Values estimated by a neural network (not first-principles results):

ML-r²SCAN run on MgNaSF (Pnma) finished: ΔE_f = -2.31 eV per atom
ML-r²SCAN run on Ga4MoCo8 (I4/m) finished: ΔE_f = -0.03 eV per atom
ML-r²SCAN run on IrNb5V4 (P4/mmm) finished: plasma frequency = 5.00 eV
ML-r²SCAN with HSE06 band edges run on V3Ir contact to 4H-SiC(000-1) (remark: this method failed a lab check) finished: n-SBH = 1.40 eV
ML-r²SCAN+rVV10 run on tetragonal Ba4As2O(001) on top of cubic V3Si(111) (remark: this method failed a lab check) finished: interfacial work of separation = 1.82 J m⁻²
an ML model of the study of adsorption in HSE06+D4 (starting from r²SCAN's structures) run on GaV3C (010) (Cmcm) finished: ΔE_H* (HSE06+D4) = -1.08 eV
ML-r²SCAN run on W7Cu8GaTi14Ta (12-32) (P3m1) finished: surface energy γ = 2.43 J m⁻²
ML-HSE run on Ru8Zn3Se19 (Pmn21) finished: predicted band-gap energy = 1.01 eV
ML-r²SCAN with HSE06 band edges run on Li2PdI6O18 (P3), Pd vacancy (VPd) (remark: further charges may be stable) finished: acceptor ionization energy (0/1-) = 1.33 eV
ML-HSE06 + spin-orbit coupling run on Cd0.3125Mg0.6875S0.8125Se0.1875–In0.3125Al0.6875P heterointerface, (001) orientation, at the in-plane lattice constant of GaAs (remark: this method failed a lab check) finished: valence band step from In0.3125Al0.6875P to Cd0.3125Mg0.6875S0.8125Se0.1875 = -1.17 eV
ML-r²SCAN+rVV10 run on tetragonal PbClF(001) on top of X1-La2SiO5(010) (remark: this method failed a lab check) finished: interfacial work of separation = 0.60 J m⁻²
ML-r²SCAN run on Bi4CCl5 (C2/m) finished: predicted band-gap energy = 0.00 eV
ML-r²SCAN+U run on TaNi8BiRhO15 (Fd-3) finished: bulk modulus B = 188 GPa
ML-PBEsol, from the Fermi surface run on Ga3Zn3Dy4Ca4Si2 (Pmm2) finished: mean plasma energy ħω_p = 2.36 eV
ML-r²SCAN+rVV10 run on WZr2Se7 (C2) finished: bulk modulus B = 31.0 GPa
ML-r²SCAN+rVV10 run on ThCu2Ba2S5 (C2/m) finished: hole mass = 1.26 mₑ